Formula	Symmetry	Method	Shear modulus [GPa]
Mg₃NiO₄	R3̄m, No. 166	ML-r2SCAN+U+rVV10	129
Ga₃₂BiAs₈P₂₃	P4̄2m, No. 111	ML-r2SCAN	53
Sm₁₆Zn₇GaSb₃₂	I4̄2m, No. 121	ML-r2SCAN+rVV10	35
Ti₃Nb₂Al₃	P6₃/mcm, No. 193	ML-PBEsol	70